Rough figures, taken from calculations and perturbed at random

| Crystal | Symmetry | Case | Functional | Remark | Result |
|---|---|---|---|---|---|
| baddeleyite-type HfO2 | - | F on O's site next to Lu on Hf's site | approximate HSE06 | - | energy lowering upon pairing, F_O(+1) + Lu_Hf(0) → F_O–Lu_Hf(+1) 0.45 eV |
| monoclinic ZrO2 | - | N at an O site beside a Mg_Zr substitution | approximate HSE06 | - | transition level above valence band (+1/0) 2.68 eV |
| silicon | - | nearest-neighbor pair of a Sb_Si substitution and a Bi_Si substitution | approximate HSE06 | - | binding energy of the complex formed via Bi_Si(+1) + Sb_Si(+1) → Bi_Si–Sb_Si(+2) -0.18 eV |
| β-Ga2O3 | - | Mg at a site normally held by Ga next to Be substituting for Ga | approximate HSE06 | - | binding energy (attraction positive) for Be_Ga(0) + Mg_Ga(-1) → Be_Ga–Mg_Ga(-1) 0.04 eV |
| wurtzite GaN | - | complex of substitutional oxygen on the nitrogen sublattice and a S_N substitution | approximate HSE06 | - | binding energy at E_F = mid-gap -0.39 eV |
| 4H-SiC | - | interstitial F beside a F_i interstitial | approximate HSE06 | - | binding energy associated with F_i(-1) + F_i(+1) → F_i–F_i(0) 1.36 eV |
| HfZrO4 | Pc | substitutional Al on the Zr sublattice paired with W in place of one Hf atom, an ordered alloy | approximate HSE06 | some electrons of Al_Zr–W_Hf(-4) may be the host's own | ε(-3/-4) referenced to the valence band edge 5.25 eV |
| quartz (SiO2) | P3221 | vacant O site next to a V_O vacancy | approximate HSE06 | - | neutral complex dissociation energy 0.14 eV |
| wurtzite AlN | P63mc | single N vacancy immediately neighbouring substitutional Ga on the Al site | approximate HSE06 | - | +2/+1 thermodynamic level below the CBM 4.83 eV |